These calculated values have been blurred a little, so none is exact.

Method: approximate r2SCAN; property: migration barrier height along [0 0 1]; structure: diffusion of hafnium-site scandium via hafnium vacancies in monoclinic hafnia (5- charge state) (remark: The guest and the vacancy have formal charges of one sign, so they may repel, and be kept together only by the definition); value: about 2.25 eV.
For the conduction band step from La$_2$Si$_2$O$_7$ to Sr$_3$Sn$_2$O$_7$ for Cmcm Sr$_3$Sn$_2$O$_7$(100) on P2$_1$/c La$_2$Si$_2$O$_7$(001), the approximate r2SCAN+rVV10 with HSE06 band edges value is about -1.96 eV.
With exchange and correlation described by approximate HSE06, the binding energy (positive if bound) for neutral defects for Al on Sn's site next to a vacancy of O in rutile SnO2 (P42/mnm) is 3.31 eV.
Approximate HSE06 (3-/-) charge transition level above the VBM for a $\mathrm{Sn_{Hf}}$-$\mathrm{Sc_{Hf}}$ pair in monoclinic hafnia (P2$_1$/c): about 4.93 eV.
The predicted hole injection barrier for a ZrRh$_3$/SiGe(110) Schottky contact (remark: this method failed its lab check), using approximate r2SCAN with HSE06 band edges, is about 0.3 eV.
The approximate r2SCAN+rVV10 with HSE06 band edges value of the electron injection barrier for Au(111)/LaAlO$_3$(10$\bar{1}$4) (rhombohedral perovskite type) is about 2.12 eV.
